compound; symmetry; theory; elastic constant (C33) [GPa]
TiV2Mo6; R3m; ML-r2SCAN; 356
DyCaSr; P-62m; ML-r2SCAN; 32